Read every value below as a machine-learned estimate of what the stated method would give, not as a calculation or measurement. Some random noise has been added.

Applied to a single Se atom replacing Ge sitting between the Yb3Si5 film and the Ge(001) surface (remark: an idealized interface), ML-estimated r2SCAN gives the interfacial segregation energy (energy at the preferred interface site, taking the semiconductor interior as zero) as about -2.8 eV.
Method: ML-estimated r2SCAN; property: dopant segregation energy (best interface site relative to the semiconductor interior, negative if the interface is preferred); structure: H at an interstitial site at the buried interface of Ir (fcc)-covered Si(001) (remark: an idealized interface); value: -1.3 eV.
What does ML-estimated r2SCAN give for the dopant segregation energy of an interstitial S atom placed at the amorphous Sc0.8Y0.2O1.5-on-Si(001) interface (remark: an idealized interface; a learned potential made the glass)? -2.5 eV.
Method: ML-estimated r2SCAN; property: bulk-to-interface transfer energy (dopant energy at the best interface site minus that in the semiconductor); structure: the N_i defect at the boundary between Si(001) and a film of ScIn3 (relaxed from COD 1539387) (remark: an idealized interface); value: -2.9 eV.
For Te occupying one Si site sitting between the amorphous Y2O3 film and the SiGe(001) surface (remark: an idealized interface; a learned potential made the glass), ML-estimated r2SCAN gives the minimum segregation energy (interface minus semiconductor interior, at the most favourable site) as about -1.9 eV.
